Rough figures, taken from calculations and perturbed at random

We ran approximate DFT (r2SCAN) on interstitial phosphorus diffusion in hafnium silicate (space group I4_1/amd, no. 141) (zircon-type, charge state +5) (remark: r2SCAN's barrier changed by -0.31 eV from the smaller supercell to the larger, so it may not be converged in the cell's size; In r2SCAN a form with the displaced host atom further from the guest, or the host further rearranged, lies up to 0.6 eV below the lowest compact form) and found that its migration barrier height along [0 0 1] is 1.09 eV.
We ran approximate hybrid DFT (HSE06) on the fluorine-titanium pair (F_O–Ti_Hf) in monoclinic hafnium oxide (space group P2_1/c, no. 14) and found that its pairing energy (> 0 is attractive) for F_O^+ + Ti_Hf^- ⇌ (F_O–Ti_Hf)^0 is 0.52 eV.
When a carbon divacancy (V_C–V_C) in 3C-silicon carbide (space group F-43m, no. 216) is calculated with approximate hybrid DFT (HSE06), the pairing energy (> 0 is attractive) for V_C^+ + V_C^+ ⇌ (V_C–V_C)^2+ is 0.95 eV.
When the zinc-zirconium pair (Zn_In–Zr_In) in bixbyite indium oxide is calculated with approximate hybrid DFT (HSE06) (remark: the host may rearrange around Zn_In(+1)), the pairing energy (> 0 is attractive) for Zn_In^+ + Zr_In^+ ⇌ (Zn_In–Zr_In)^2+ is 0.16 eV.
We ran approximate hybrid DFT (HSE06) on the carbon-potassium pair (C_O–K_i) in alpha-quartz silica (space group P3_221, no. 154) and found that its pairing energy (> 0 is attractive) for C_O^2- + K_i^+ ⇌ (C_O–K_i)^- is 3.95 eV.
We ran approximate hybrid DFT (HSE06) on the calcium-hafnium pair (Ca_Al–Hf_Al) in 2H-aluminum nitride and found that its pairing energy (> 0 is attractive) for Fermi energy at the valence band edge is -0.02 eV.
We ran approximate DFT (r2SCAN) on interstitial gallium diffusion in carbon (space group Fd-3m, no. 227) (diamond-cubic, charge state +1) and found that its migration barrier height along [0 1 1] is 3.87 eV.
When Br migration by the interstitial mechanism in LiTaO3 (space group R3c) (rhombohedral, charge +1) is calculated with approximate hybrid DFT (HSE06), the migration barrier height along [1 2 -1] is 1.07 eV.
We ran approximate DFT (r2SCAN) on interstitial silver diffusion in yttrium oxide (space group Ia-3, no. 206) (bixbyite, charge state +1) and found that its three-dimensional migration energy is 0.27 eV.
When interstitial tungsten diffusion in gallium phosphide (space group F-43m, no. 216) (zinc-blende, charge state 0) is calculated with approximate DFT (r2SCAN) (remark: If the spin changes on the way, to 2 unpaired electrons, the barrier in r2SCAN in the smaller cell could be as low as 2.00 eV; If the spin changes on the way, to 4 unpaired electrons, the barrier in r2SCAN could be as low as 1.76 eV; If the spin changes on the way, to 4 unpaired electrons, the barrier in HSE06 could be as low as 1.84 eV), the three-dimensional migration energy is 2.45 eV.
We ran approximate hybrid DFT (HSE06) on interstitial germanium diffusion in zinc selenide (space group F-43m, no. 216) (zinc-blende, charge state +2) and found that its three-dimensional migration energy is 0.87 eV.
When the fluorine-yttrium pair (F_O–Y_Zr) in zircon (ZrSiO4) is calculated with approximate hybrid DFT (HSE06), the pairing energy (> 0 is attractive) for neutral defects is 5.94 eV.